{"formula": "TaSr2NP2", "sg": "Pnma", "xc": "ML-r²SCAN", "elastic constant C12 [GPa]": 37}
{"formula": "Ga2Th", "sg": "P6/mmm, #191", "xc": "ML-r²SCAN", "elastic constant C12 [GPa]": 54}